Crystal & Theory & Remark & Gravimetric density [g/cc] \\
\hline
amorphous Sb18Te75Se7 & ML-r2SCAN+rVV10 & a learned potential made the glass & 5.8 \\
amorphous Ir64Zr11Si25 & ML-DFT-r2SCAN & a learned potential made the glass & 14.3 \\
amorphous Fe70Te30 oxide & ML-r2SCAN+rVV10 & a learned potential made the glass & 5.2 \\
Al0.79Si0.14Nb0.07O1.64 glass & ML-r2SCAN+rVV10 & a learned potential made the glass & 3.2 \\